Surrogate-model predictions

monoclinic HfO₂ (P2₁/c), In_Hf–Nᵢ complex by estimated DFT-HSE06 (remark: shallow levels aren't counted) → transition level above valence band (+1/0) 2.34 eV